# Values estimated by a neural network for possibly hypothetical materials

(1 0 1̄) Ba₂Mn(OH)₆ surface (P2₁/c, no. 14); ML-r2SCAN; predicted electronic band gap of the surface: 2.47 eV
(0 1 0) SrVO₃ surface (P1̄, no. 2); ML-r2SCAN+U; predicted electronic band gap of the surface: 1.33 eV
TeO3 (Pbcm), (100) surface; ML-r2SCAN; predicted electronic band gap of the surface: 1.12 eV
K5CdHgSe2Cl17 (Fm-3m), (311) surface; ML-r2SCAN+rVV10; predicted electronic band gap of the surface: 2.15 eV
(0 0 1) Mg₂OS surface (Pmmn, no. 59); ML-r2SCAN; predicted electronic band gap of the surface: 3.47 eV
Ba2SiS4 (Pnma), (101) surface; ML-r2SCAN+rVV10; predicted electronic band gap of the surface: 2.60 eV
Mg2Sc2Se5 (P-3m1), (01-11) surface; ML-r2SCAN; predicted electronic band gap of the surface: 1.48 eV
(101̄4) NiGeO₃ surface (R3̄, no. 148); ML-r2SCAN; predicted electronic band gap of the surface: 2.81 eV